Machine-learning estimates, not calculations

Nb<sub>2</sub>Se(001)/TiO(201); estimated r2SCAN+rVV10; work of separation: 1.68 J/m²
Ce(001) in contact with MnP-type IrSi(011); estimated r2SCAN+rVV10 (remark: this method has passed no lab check, and failed one on pairs that react); work of separation: 3.73 J/m²
Co<sub>2</sub>MnSn(100)/WN(0001); estimated r2SCAN+rVV10; work of separation: 5.69 J/m²
W(110) in contact with cuprite-type Cu<sub>2</sub>O(111); estimated r2SCAN+rVV10 (remark: this method failed a lab check: a work of adhesion's change between two substrates); work of separation: 3.21 J/m²
Im-3m Fe(110) on Pnma HfSi(001); estimated r2SCAN+rVV10; work of separation: 3.37 J/m²
ZrN(100)/hexagonal GaN(10-10); estimated r2SCAN+rVV10 (remark: this method failed a lab check: work of separation); work of separation: 2.11 J/m²
Ir(111)/CaMg<sub>2</sub>N<sub>2</sub>(0001); estimated r2SCAN+rVV10 (remark: this method failed a lab check: work of separation); work of separation: 2.05 J/m²
Rb<sub>2</sub>HgO<sub>2</sub>(001)/PrN(100); estimated r2SCAN+rVV10; work of separation: 0.36 J/m²